At the ML-r²SCAN level, Ra2InTaO6 (space group P1) shows an estimated band-gap energy of 4.11 eV.
At the ML model of the study of adsorption in HSE06 (starting from r2SCAN's structures) level, the (112) surface of Sr2Rh2Cu (space group Immm) shows an E_ads(S) from HSE06 of -2.62 eV.
At the ML-r²SCAN level, orthorhombic TaNiP (space group Pnma) shows a Drude plasma energy ħΩ_p of 2.21 eV.
According to ML-r²SCAN, rhombohedral Ta2Pt3Si (space group R-3m) has an estimated band-gap energy of 0.00 eV.
At the ML-r²SCAN level, the (010) surface of WMo4Al (space group C2/m) shows a surface energy per unit area of 2.84 J m-2.
According to ML-r²SCAN, a neutral O monovacancy (VO) in monoclinic Ca3GdSc8O16 (space group Pm) (O-rich chemical potentials) has a formation enthalpy of 6.85 eV.
According to ML-r²SCAN, orthorhombic Ta3Cu (space group Immm) has a formation energy per atom of 0.05 eV/atom.
At the ML-r²SCAN level, orthorhombic CaEr3Ga4 (space group Cmm2) shows an elastic shear modulus of 42.1 GPa.
At the ML-r²SCAN level, trigonal NaBaPO4 (space group P3m1) shows an electronic contribution to the dielectric constant of 2.66.
At the ML-r²SCAN level, rhombohedral Sr3Sc4O9 (space group R-3) shows a mean linear CTE at room temperature of 9.5 ×10⁻⁶ K⁻¹.
At the ML-RPBE level, the (0001) surface of Pb2Y7Bi6SbTe24 (space group R3m) shows a RPBE adsorption energy of NH2 of 0.57 eV.
At the ML model of a dielectric-dependent hybrid + SOC level, β-Al0.5Ga1.5O3/β-Al1.5In0.5O3 on β-Al0.25Ga1.75O3(010) (remark: this method failed a lab check) shows a valence band offset of β-Al0.5Ga1.5O3 with respect to β-Al1.5In0.5O3 of 0.31 eV.
According to ML-r2SCAN+rVV10, trigonal Rb4Au6Se3S2 (space group P31m) has an elastic shear modulus of 7.3 GPa.
At the ML-r²SCAN level, GdZnAgBr5F (space group Pm-3m) shows an incompressibility of 39.0 GPa.
According to ML-r²SCAN, amorphous S78Y22 oxide (remark: a learned potential made the glass) has a formation energy per atom (ΔEf) of -2.42 eV/atom.
At the ML-r2SCAN+rVV10 level, the bcc Na(110)/rhombohedral Sb(0001) interface (remark: this method failed a lab check) shows a separation work of 0.69 J m-2.
According to ML-HSE06, orthorhombic ScBO3 (space group Cmcm) has an electronic contribution to the dielectric constant of 3.55.
At the ML-HSE06 + SOC level, the In0.1875Al0.375Ga0.4375As/InAs interface grown on InAs(001) (remark: this method failed a lab check) shows a conduction band offset of InAs with respect to In0.1875Al0.375Ga0.4375As of -0.52 eV.
According to ML-r2SCAN+rVV10 with HSE06 band edges, orthorhombic RbO(001) on top of pyrochlore Gd2Ti2O7(100) (remark: 4f levels left out) has a valence band offset of RbO with respect to Gd2Ti2O7 of 2.78 eV.
At the ML-r²SCAN level, tetragonal Sc2AuGa (space group P4/mmm) shows an elastic shear modulus of 41.7 GPa.
According to ML-r2SCAN+U and HSE06, Ca2Co(SeO3)3 (space group R3m) has an εs of 7.7.
According to ML-r2SCAN with HSE06 band edges, O vacancy in Zn2HfO4 (space group P-3) (in the growth that favours it most) (remark: further charges may be stable) has an E_form (EF at midgap) of 0.71 eV.
According to ML-HSE06 + SOC, the GaSb/InxAl1−xSb (x = 0.125) interface grown on GaSb(110) (remark: this method failed a lab check) has a valence band offset of GaSb with respect to In0.125Al0.875Sb of 0.31 eV.
At the ML-HSE06 level, monoclinic SrZn2IrO6 (space group C2/c) shows an estimated band-gap energy of 1.81 eV.
At the ML-r²SCAN level, monoclinic In3PSe2S (space group Cm) shows an incompressibility of 32.1 GPa.
According to ML-r²SCAN, a single ruthenium impurity atom in omega-Hf has a heat of solution with respect to the pure elemental solute of 0.36 eV.
At the ML-r2SCAN with HSE06 band edges level, interstitial S (S_i) in rhombohedral Ba3SnS4 (space group R3m) (remark: further charges may be stable) shows an E(+1/0) - E_VBM of 0.24 eV.
At the ML-r²SCAN level, a (010) slab of monoclinic Ba12Ca4Mg3Sb9As3 (space group Cc) shows a surface energy per unit area of 0.61 J m-2.
At the ML-r2SCAN+rVV10 level, non-crystalline Nb/Ta-doped TiO2 (13 cation % Nb and 9 cation % Ta) (remark: a learned potential made the glass) shows a formation energy per atom (E_form) of -3.21 eV/atom.
At the ML-r²SCAN level, non-crystalline Si29.8Mg15.3O14.8N40.1 (remark: a learned potential made the glass) shows a low-frequency dielectric constant of 9.4.
At the ML-r2SCAN+U and HSE06 level, tetragonal GaCrWO6 (space group P42nm) shows an εs of 21.4.
At the ML-r2SCAN+rVV10 with HSE06 band edges level, Cr(110) on LaOCl(001) (matlockite structure) shows a Schottky barrier height for electrons of 1.39 eV.